Task: estimate the ML-r²SCAN+rVV10 result for a CoSi2 (110) contact to InSe monolayer.
Answer: energy per unit area to separate the interface into unrelaxed slabs 0.61 J/m2

Q: What does ML-DFT-r2SCAN give for Zn2Pd8Sb [C2/m]?
A: The predicted E_g is 0.00 eV.

Q: What does ML-DFT-r2SCAN give for Sn3Zr on amorphous HfO2 (remark: a learned potential made the glass)?
A: The work per unit area to separate the interface without relaxation is 0.92 J/m2.

Task: estimate the ML-DFT-r2SCAN result for YSi2 [I41/amd].
Answer: direction-averaged coefficient of linear thermal expansion (CLTE) at 300 K 16.8 ×10⁻⁶ K⁻¹

Q: What does ML-r²SCAN+rVV10 give for amorphous Al–Si–O (52 at.% Al, 18 at.% Si and 30 at.% O, ρ = 1.852 g/cm³) (remark: a learned potential made the glass)?
A: The formation energy is -1.55 eV/atom.

Q: What does ML-DFT-r2SCAN give for CaCu2Sn5Te3S4 [R3m] (temperature: 300)?
A: The direction-averaged phonon thermal conductivity of the isotopically pure crystal at 300 K from the Boltzmann transport equation with r2SCAN is 0.62 W/m·K.

Q: What does ML-DFT-r2SCAN give for NaCuCdS2 [P3m1] (at 300 K)?
A: The isotopically pure lattice thermal conductivity is 1.21 W/m·K.

Task: estimate the ML-DFT-HSE06 result for the V_Br defect in Ag3BrSeO3 [P2/c] (remark: further charges may be stable).
Answer: (0/-1) thermodynamic transition level above the valence band edge 1.88 eV